Properties predicted by machine learning for real and hypothetical materials.

With ML-DFT (r2SCAN), we obtain for DyNiCuSi2 (space group I-4m2) (remark: 4f levels left out) an estimated energy band gap of 0.00 eV.